Neural-network predictions for materials that may not exist (not simulated directly).

We ran ML-r²SCAN on amorphous silicon calcium oxynitride (Si$_{0.78}$Ca$_{0.22}$O$_{1.295}$N$_{0.324}$) (remark: a learned potential made the glass) and found that its static dielectric constant is 7.0.
We ran ML-r²SCAN on amorphous Sb15As9Te36Se40 (remark: a learned potential made the glass) and found that its static dielectric constant is 27.
We ran ML-r²SCAN on amorphous aluminum scandium oxide (Sc/(Al+Sc) = 0.11) (remark: a learned potential made the glass) and found that its static dielectric constant is 10.
We ran ML-r²SCAN on amorphous Si$_{0.49}$Ta$_{0.3}$Sc$_{0.17}$Ba$_{0.04}$O$_x$ (remark: a learned potential made the glass) and found that its static dielectric constant is 9.
When amorphous Sr45Bi29Zr14Hf12 oxide is calculated with ML-r²SCAN (remark: a learned potential made the glass), the static dielectric constant is 17.
We ran ML-r²SCAN on amorphous Ge$_{0.54}$Ta$_{0.46}$O$_x$ (remark: a learned potential made the glass) and found that its static dielectric constant is 11.
We ran ML-r²SCAN on amorphous In26Ge17Te51S6 (remark: a learned potential made the glass) and found that its static dielectric constant is 24.
We ran ML-r²SCAN on amorphous La22Sb14Se64 (remark: a learned potential made the glass) and found that its static dielectric constant is 26.
When amorphous In$_{0.72}$Ge$_{0.15}$W$_{0.08}$Mg$_{0.05}$O$_x$ is calculated with ML-r²SCAN (remark: a learned potential made the glass), the static dielectric constant is 15.
When amorphous Hf93Bi4Al3 oxide is calculated with ML-r²SCAN (remark: a learned potential made the glass), the static dielectric constant is 19.
We ran ML-r²SCAN on amorphous Se$_{0.4}$Sb$_{0.25}$Ta$_{0.19}$Bi$_{0.16}$ (remark: a learned potential made the glass) and found that its static dielectric constant is 29.
We ran ML-r²SCAN on amorphous Zn$_{0.58}$Ge$_{0.24}$W$_{0.13}$Nb$_{0.05}$O$_x$ (remark: a learned potential made the glass) and found that its static dielectric constant is 12.
We ran ML-r²SCAN on amorphous Zn$_{0.63}$Ta$_{0.24}$Si$_{0.13}$O$_x$ (remark: a learned potential made the glass) and found that its static dielectric constant is 13.
We ran ML-r²SCAN on amorphous Te$_{0.4}$Se$_{0.28}$Ge$_{0.17}$As$_{0.15}$ (remark: a learned potential made the glass) and found that its static dielectric constant is 16.
We ran ML-r²SCAN on amorphous Si$_{0.45}$Al$_{0.44}$B$_{0.11}$O$_x$ (remark: a learned potential made the glass) and found that its static dielectric constant is 5.3.
When amorphous Si71Bi15Zr14 oxide is calculated with ML-r²SCAN (remark: a learned potential made the glass), the static dielectric constant is 6.9.
When amorphous As$_{0.36}$S$_{0.35}$Sb$_{0.29}$ is calculated with ML-r²SCAN (remark: a learned potential made the glass), the static dielectric constant is 20.
When amorphous Ge53Co19Nb16Hf12 oxide is calculated with ML-r²SCAN (remark: a learned potential made the glass), the static dielectric constant is 10.
We ran ML-r²SCAN on amorphous silicon boron oxynitride (Si$_{0.74}$B$_{0.26}$O$_{0.282}$N$_{1.059}$) (remark: a learned potential made the glass) and found that its static dielectric constant is 7.1.
When amorphous Hf$_{0.82}$B$_{0.1}$Al$_{0.08}$O$_x$ is calculated with ML-r²SCAN (remark: a learned potential made the glass), the static dielectric constant is 17.
When amorphous Ag57S28Si15 oxide is calculated with ML-r²SCAN (remark: a learned potential made the glass), the static dielectric constant is 11.
We ran ML-r²SCAN on amorphous boron yttrium zirconium oxynitride (B$_{0.58}$Y$_{0.27}$Zr$_{0.15}$O$_{0.63}$N$_{0.63}$) (remark: a learned potential made the glass) and found that its static dielectric constant is 13.
We ran ML-r²SCAN on amorphous Te$_{0.57}$Fe$_{0.18}$O$_{0.13}$C$_{0.12}$ (2.032 g/cc) (remark: a learned potential made the glass) and found that its static dielectric constant is 21.
When amorphous Ge$_{0.47}$Bi$_{0.35}$Ta$_{0.12}$Ba$_{0.06}$O$_x$ is calculated with ML-r²SCAN (remark: a learned potential made the glass), the static dielectric constant is 15.
When amorphous Se$_{0.51}$Y$_{0.3}$Zr$_{0.19}$ is calculated with ML-r²SCAN (remark: a learned potential made the glass), the static dielectric constant is 19.
We ran ML-r²SCAN on amorphous Zn51Ag31Si18 oxide (remark: a learned potential made the glass) and found that its static dielectric constant is 12.
When amorphous In$_{0.78}$Ga$_{0.15}$Zr$_{0.07}$O$_x$ is calculated with ML-r²SCAN (remark: a learned potential made the glass), the static dielectric constant is 16.
We ran ML-r²SCAN on amorphous yttrium hafnium oxynitride (Y$_{0.84}$Hf$_{0.16}$O$_{0.632}$N$_{0.632}$) (remark: a learned potential made the glass) and found that its static dielectric constant is 21.
We ran ML-r²SCAN on amorphous Se$_{0.51}$S$_{0.23}$Ge$_{0.22}$Sb$_{0.04}$ (remark: a learned potential made the glass) and found that its static dielectric constant is 8.
We ran ML-r²SCAN on amorphous W63Ge37 oxide (remark: a learned potential made the glass) and found that its static dielectric constant is 8.
When amorphous Nb$_{0.72}$Hf$_{0.28}$O$_x$ is calculated with ML-r²SCAN (remark: a learned potential made the glass), the static dielectric constant is 21.
We ran ML-r²SCAN on amorphous Pb$_{0.63}$La$_{0.24}$Si$_{0.13}$O$_x$ (remark: a learned potential made the glass) and found that its static dielectric constant is 19.